Surrogate-model predictions

Task: estimate the ML-estimated r²SCAN+rVV10 result for cubic TbHg(100) grown on hexagonal Nd(0001).
Answer: work of separation 2.3 J/m^2

Task: estimate the ML-estimated r²SCAN+rVV10 result for TaN(10-11) (P-62m) grown on pyrochlore Bi2Ru2O7(100).
Answer: work of separation 2.4 J/m^2

Q: What does ML-estimated r²SCAN+rVV10 give for fcc Cu(100) grown on tetragonal Ti5Se4(110)?
A: The work of separation is 1.5 J/m^2.

Task: estimate the ML-estimated r²SCAN+rVV10 result for trigonal Ag2F(10-10) grown on fcc Ag(110).
Answer: work of separation 1.7 J/m^2

Q: What does ML-estimated r²SCAN+rVV10 give for orthorhombic ScGe(001) grown on rhombohedral Bi(0001)?
A: The work of separation is 0.7 J/m^2.

Task: estimate the ML-estimated r²SCAN+rVV10 result for cubic PtAl(111) grown on cubic Li2S(111) (remark: this method failed a lab check: work of separation).
Answer: work of separation 1.3 J/m^2

Task: estimate the ML-estimated r²SCAN+rVV10 result for Cmcm YSi(001) on Cmcm Pd3S(001).
Answer: work of separation 3.4 J/m^2

Task: estimate the ML-estimated r²SCAN+rVV10 result for tetragonal BaCu2O2(001) grown on tetragonal BiOF(001).
Answer: work of separation 0.7 J/m^2

Task: estimate the ML-estimated r²SCAN+rVV10 result for orthorhombic Ni3B(010) grown on CsCl-type TmTl(111).
Answer: work of separation 3.6 J/m^2

Task: estimate the ML-estimated r²SCAN+rVV10 result for P6422 TaSi2(0001) on P4/mmm SrNb4O6(001).
Answer: work of separation 1.8 J/m^2

Q: What does ML-estimated r²SCAN+rVV10 give for Rh(111) in contact with N-terminated ε-Fe2N-structured Ta2N(11−21) (remark: this method has passed no lab check, and failed one on pairs that react)?
A: The work of separation is 3.5 J/m^2.

Q: What does ML-estimated r²SCAN+rVV10 give for fluorite-type NiSi2(110) grown on chalcopyrite CuBS2(101) (remark: this method failed a lab check: work of separation)?
A: The work of separation is 1.3 J/m^2.

Task: estimate the ML-estimated r²SCAN+rVV10 result for orthorhombic YGe3(001) grown on orthorhombic CoB(001).
Answer: work of separation 3 J/m^2

Q: What does ML-estimated r²SCAN+rVV10 give for tetragonal YB4(100) grown on tetragonal YPO4(100) (remark: this method failed a lab check: work of separation)?
A: The work of separation is 1.2 J/m^2.

Task: estimate the ML-estimated r²SCAN+rVV10 result for MAX-phase Zr2InN(0001) grown on α-MoGe2(001).
Answer: work of separation 3.9 J/m^2

Q: What does ML-estimated r²SCAN+rVV10 give for hexagonal CdS(10-10) grown on cubic YNiBi(100)?
A: The work of separation is 1.2 J/m^2.